Approximate values from a learned model for possibly hypothetical materials (not simulated directly)

We ran ML-r²SCAN+rVV10 on YRbTlBr6 in C2, #5 and found that its electron effective mass is 7.5 m₀.
When NdBr2Cl in Pm is calculated with ML-r²SCAN+rVV10, the electron effective mass is 1.50 m₀.
When C12H23Rh2NO in P-1 is calculated with ML-r²SCAN+rVV10, the electron effective mass is 6.6 m₀.
We ran ML-r²SCAN+rVV10 on HoCs6As3Se9 in Cm, #8 and found that its electron effective mass is 1.10 m₀.
When SmP2F5 in Immm is calculated with ML-r²SCAN+U+rVV10, the electron effective mass is 0.72 m₀.
When BaSn2V2O8 in R-3m, #166 is calculated with ML-r²SCAN, the electron effective mass is 3.0 m₀.
When PdLa2BaO6 in P2_1/c, #14 is calculated with ML-r²SCAN, the electron effective mass is 2.9 m₀.
When SmRhF7 in P21 is calculated with ML-r²SCAN, the electron effective mass is 24.2 m₀.
We ran ML-r²SCAN on ZnAlO3 in P2_1/c, #14 and found that its electron effective mass is 1.33 m₀.
When Cr2AuHS4 in P-6m2, #187 is calculated with ML-r²SCAN, the electron effective mass is 1.02 m₀.
When As5O10B2 in P2_12_12, #18 is calculated with ML-r²SCAN+U, the electron effective mass is 4.7 m₀.
We ran ML-r²SCAN+rVV10, without spin-orbit coupling, over all directions on InBi3Te6 in P2_12_12, #18 and found that its electron effective mass is 0.28 m₀.